## calcium lanthanum tin oxide CaLa2SnO6 [R3]
ML-DFT (r2SCAN) results
density-of-states mass md* for holes: 5.7 m0

## C3H8NLiO6S [P2_1/c]
ML-r2SCAN+rVV10 results
density-of-states mass md* for holes: 13.7 m0

## lutetium bismuth indium oxide LuBi8In7O24 [P1]
ML-DFT (r2SCAN) results
density-of-states mass md* for holes: 6.9 m0

## AuBrF2 [Pnna]
ML-r2SCAN+rVV10 results
density-of-states mass md* for holes: 3.59 m0

## K2RbH18N6Cl3 [C2/m]
ML-r2SCAN+rVV10 results
density-of-states mass md* for holes: 8.5 m0

## bismuth indium sulfide BiIn2S4 [I4/m]
ML-r2SCAN+rVV10 results
density-of-states mass md* for holes: 5.4 m0

## ordered LaGa0.5Al0.5O3 [P2_1]
ML-DFT (r2SCAN) results
density-of-states mass md* for holes: 4.3 m0

## Ag3Hg2TeH2I3 [R3]
ML-r2SCAN+rVV10 results
density-of-states mass md* for holes: 2.93 m0